Surrogate-model predictions

## quartz (SiO2) (P3_221, No. 154), (C_Si–Be_Si) defect complex
estimated DFT-HSE06 results
pair binding energy for (Be_Si–C_Si)′′ from Be_Si′′ + C_Si^× (> 0 is attractive): 0.34 eV

## zircon-type HfSiO4, (Mo_Hf–La_Si) defect complex
ML-DFT-HSE06 results
pair binding energy for (La_Si–Mo_Hf)′′ from La_Si′ + Mo_Hf′ (> 0 is attractive): 0.15 eV

## theta-Al2O3, (Si_Al–Na_Al) defect complex
ML-predicted DFT-HSE06 results
remark: shallow levels aren't counted
transition level ε(+2/+1) measured down from the CBM: 6.51 eV

## 4H-SiC, (Cl_i–F_C) defect complex
surrogate DFT-HSE06 results
remark: shallow levels aren't counted
transition level ε(+1/0) measured from the VBM: 2.26 eV

## wurtzite AlN, (P_Al–As_Al) defect complex
surrogate DFT-HSE06 results
pair binding energy for (As_Al–P_Al)^•••• from As_Al^•• + P_Al^•• (> 0 is attractive): -2.07 eV

## monoclinic ZrO2 (P2_1/c, No. 14), (P_O–Cl_O) defect complex
ML-predicted DFT-HSE06 results
pair binding energy for (Cl_O–P_O)^•••••• from Cl_O^• + P_O^••••• (> 0 is attractive): -0.04 eV

## ferroelectric orthorhombic HfO2, (Sc_Hf–Na_Hf) defect complex
ML-DFT-HSE06 results
remark: shallow levels aren't counted
acceptor ionization energy (0/-1): 1.01 eV

## zinc-blende InP (F-43m), As on In's site next to Zr on In's site
surrogate DFT-HSE06 results
pair binding energy for (As_In–Zr_In)^• from As_In^× + Zr_In^• (> 0 is attractive): 0.24 eV

## InGaZnO4 (P2/m, No. 10), (V_Ga–Ge_In) defect complex, an ordered alloy
surrogate DFT-HSE06 results
pair binding energy for (Ge_In–V_Ga)^• from Ge_In^• + V_Ga^× (> 0 is attractive): 0.19 eV

## BN (F-43m, No. 216), (Sb_B–Mo_B) defect complex
surrogate DFT-HSE06 results
remark: shallow levels aren't counted
transition level ε(+1/0) measured from the VBM: 4.06 eV

## anatase TiO2 (I4_1/amd, No. 141), (Ni_i–In_Ti) defect complex
estimated DFT-HSE06 results
remark: shallow levels aren't counted
acceptor ionization energy (0/-1): 3.35 eV

## tetragonal rutile SnO2, (W_Sn–Cl_O) defect complex
ML-predicted DFT-HSE06 results
pair binding energy for (Cl_O–W_Sn)^••• from Cl_O^• + W_Sn^•• (> 0 is attractive): -0.83 eV

## zinc-blende SiGe (F-43m), Cu on Ge's site next to interstitial F, an ordered alloy
estimated DFT-HSE06 results
remark: shallow levels aren't counted
transition level ε(0/-2) measured down from the CBM: 0.51 eV

## diamond-cubic Ge, P_i diffusion, q=+3
ML-estimated DFT-HSE06 results
migration barrier: 1.24 eV

## diamond cubic Si (Fd-3m), interstitial Fe next to interstitial Ni
ML-estimated DFT-HSE06 results
pair binding energy for (Fe_i–Ni_i)^• from Fe_i^• + Ni_i^× (> 0 is attractive): 0.18 eV

## wurtzite GaN (P6_3mc, No. 186), (Y_Ga–Ti_Ga) defect complex
ML-DFT-HSE06 results
pair binding energy for Fermi energy at the valence band edge (> 0 is attractive): 0.17 eV